Learned estimates of DFT results for known or invented materials

Calculations on Sn12O23 in P1 with ML-r²SCAN yield a high-frequency dielectric constant ε∞ (r2SCAN) of 4.48.
With ML-r²SCAN, we obtain for orthorhombic CaMgNi2Ge4As8 in C2221, #20 a clamped-ion dielectric permittivity ε(∞) of 18.7.
Calculations on monoclinic SrTeO3·H2O in P21/c, #14 with ML-r²SCAN+rVV10 and HSE06 yield a clamped-ion dielectric permittivity ε(∞) of 3.07.
Calculations on Mg15BAsS15 in R3m with ML-r²SCAN yield a clamped-ion dielectric permittivity ε(∞) of 4.12.
With ML-r²SCAN, we obtain for tetragonal YNaCr2O8 in I-4, #82 a clamped-ion dielectric permittivity ε(∞) of 4.23.
Calculations on cubic KPrMo2O8 in Im-3, #204 with ML-HSE06 yield a clamped-ion dielectric permittivity ε(∞) of 3.18.
With ML-HSE06, we obtain for monoclinic CaH10WC4Cl4O3 in Cc, #9 a clamped-ion dielectric permittivity ε(∞) of 2.72.
Calculations on orthorhombic Mg14Sc4BeS21 in Fdd2, #43 with ML-HSE06 yield a clamped-ion dielectric permittivity ε(∞) of 5.01.
With ML-r²SCAN and r²SCAN+rVV10, we obtain for triclinic Cs3Sc3Be4P2Se18 in P1, #1 a clamped-ion dielectric permittivity ε(∞) of 5.50.
Calculations on monoclinic CrIn2Bi2MoO12 in Cm, #8 with ML-HSE06 yield a clamped-ion dielectric permittivity ε(∞) of 4.87.
With ML-r²SCAN, we obtain for orthorhombic Cs14Ge2P7Au7S31 in Pbcm, #57 a clamped-ion dielectric permittivity ε(∞) of 4.01.
Calculations on rhombohedral Mg3BeS8 in R-3, #148 with ML-HSEsol yield a clamped-ion dielectric permittivity ε(∞) of 5.29.